These calculated values have been blurred a little, so none is exact

formula  symmetry  system  theory  result
wurtzite GaN  P6_3mc, #186  In-P pair (In_Ga–P_N)  approximate HSE  double donor level (+2/+1) above Ev 0.01 eV
alpha-Al2O3  R-3c  N on O's site next to Y on Al's site  approximate HSE  donor level (+1/0) above Ev 1.92 eV